Rough figures, taken from calculations and perturbed at random

monoclinic HfO2 [P21/c], scandium replacing a hafnium atom beside magnesium at a hafnium site / approximate HSE06 (remark: the host may rearrange around Mg_Hf–Sc_Hf(+1)) / position of the +1/0 level above the VBM 0.54 eV
β-Ga2O3, Zn_Ga–V_Ga complex in the -4 charge state / approximate r2SCAN (remark: The guest and the vacancy have formal charges of one sign, so they may repel, and be kept together only by the definition) / diffusion barrier (along [0 0 1]) 2.17 eV
hexagonal La2O3, nearest-neighbor pair of Zr at a La site and N in place of one O atom / approximate HSE06 (remark: the host may rearrange around N_O(+2)) / binding energy of the pair in charge state +3 0.52 eV
rutile SnO2, Sb occupying one Sn site in the first coordination shell of Zn occupying one Sn site / approximate HSE06 / binding energy with pair and constituents neutral 2.67 eV
wurtzite GaN, complex of a Mg atom occupying a Ga site and a vacant N site / approximate HSE06 / +2/0 level, VBM-referenced 1.03 eV
4H-SiC, nearest-neighbor pair of substitutional germanium on the silicon sublattice and fluorine in place of one carbon atom / approximate HSE06 / binding energy of the +1 complex 0.61 eV
zinc-blende AlAs, Sc_Al bound to a nearest-neighbour Al vacancy with charge -3 / approximate r2SCAN / migration barrier (in all three dimensions) 1.49 eV
alpha-Al2O3 [R-3c], single Zr atom replacing Al directly beside a single Hf atom replacing Al / approximate HSE06 / neutral binding energy 1.71 eV
wurtzite AlN, O on N's site next to a vacancy of Al / approximate HSE06 / -1/-2 charge-state transition energy above the VBM 2.21 eV
α-SnO [P4/nmm], nearest-neighbour configuration of one K atom in place of a host Sn atom and a single F atom replacing O / approximate HSE06 / binding energy (positive if they attract) (F_O(+1) + K_Sn(-1) → F_O–K_Sn(0)) 0.14 eV
monoclinic ZrO2, Ga on Zr's site next to N on O's site / approximate HSE06 (remark: Ga_Zr–N_O(+6) may not be converged; the host may rearrange around Ga_Zr(+1)) / complex binding energy, Ga_Zr(+1) + N_O(+5) → Ga_Zr–N_O(+6) 2.21 eV
BN [P63/mmc], interstitial Pd atoms in the 0 charge state, hexagonal / approximate HSE06 / activation energy for migration (within the (0 0 1) plane) 0.16 eV
alpha-quartz SiO2 [P3221], C_Si substitutional defect next to the C_Si substitutional defect / approximate HSE06 (remark: the host may rearrange around C_Si–C_Si(-1); the host may rearrange around C_Si–C_Si(-2); some electrons of C_Si–C_Si(-2) may be the host's own) / thermodynamic charge transition level (-1/-2) from the valence band 6.61 eV
hafnon (HfSiO4), nearest-neighbor pair of a missing oxygen atom and nitrogen at an oxygen site / approximate HSE06 / binding energy when E_F lies at mid-gap 0.42 eV
silicon, H_i interstitial / approximate HSE06 / +1/-1 thermodynamic level (from VBM) 0.51 eV
zinc-blende BAs, complex of an extra H atom between lattice sites and C at a site normally held by As at nearest-neighbour separation / approximate HSE06 / binding energy (positive if they attract) (C_As(-1) + H_i(+1) → C_As–H_i(0)) 1.89 eV